(10-11)-oriented rhombohedral B2O3 surface in R-3c, no. 167; ML-r²SCAN+U; filled surface states above valence top 0.6 eV
(121)-oriented orthorhombic SnCa2Se4 surface in Pnma, no. 62; ML-r²SCAN+rVV10; filled surface states above valence top 0.7 eV